These calculated values have been blurred a little, so none is exact

When a substitutional Ga dopant adjacent to a substitutional Ga dopant in diamond cubic Si (Fd$\bar{3}$m, #227) is calculated with approximate HSE06, the (1-/0) acceptor level below the conduction band is 0.89 eV.
When O-site C adjacent to a vacant O site in ferroelectric orthorhombic HfO$_{2}$ is calculated with approximate HSE06, the (2+/3+) triple donor level below the conduction band is 3.56 eV.
We ran approximate HSE06 on La-site Ca adjacent to a H interstitial in rhombohedral perovskite LaAlO$_{3}$ and found that its (0/1+) donor level below the conduction band is 4.97 eV.
When C on As's site next to Zn on Ga's site in CuAu-I ordered InGaAs2 (P-4m2) (an ordered alloy) is calculated with approximate HSE06 (remark: at or just beyond a band edge in HSE06), the (2-/1-) double acceptor level below the conduction band is 0.86 eV.
When interstitial O in baddeleyite (ZrO$_{2}$) is calculated with approximate HSE06, the (0/2+) transition level below the conduction band is 3.67 eV.
We ran approximate HSE06 on O-site C adjacent to a vacant O site in HfZrO$_{4}$ (Pc, #7) (ordered alloy structure) and found that its (2+/3+) triple donor level below the conduction band is 2.98 eV.
We ran approximate HSE06 on O-site F adjacent to Y-site Ge in cubic Y$_{2}$O$_{3}$ (remark: some electrons of F_O–Ge_Y(-4) may be the host's own; the host may rearrange around F_O–Ge_Y(-4)) and found that its (4-/2-) transition level below the conduction band is 0.21 eV.
When La-site Hf adjacent to La-site Sr in A-La$_{2}$O$_{3}$ is calculated with approximate HSE06, the (1-/0) acceptor level below the conduction band is 0.33 eV.
We ran approximate HSE06 on F on O's site next to N on O's site in alpha-Al2O3 (R-3c) and found that its (2+/3+) triple donor level below the conduction band is 7.56 eV.
When Ga-site Be adjacent to a vacant Sb site in zinc-blende GaSb (F$\bar{4}$3m, #216) is calculated with approximate HSE06, the (0/2+) transition level below the conduction band is 0.4 eV.
When O-site F adjacent to Mg-site Ti in periclase (MgO) is calculated with approximate HSE06, the (2+/3+) triple donor level below the conduction band is 4.25 eV.
We ran approximate HSE06 on Ca-site La adjacent to Ca-site La in fluorite CaF$_{2}$ and found that its (0/1+) donor level below the conduction band is 1.64 eV.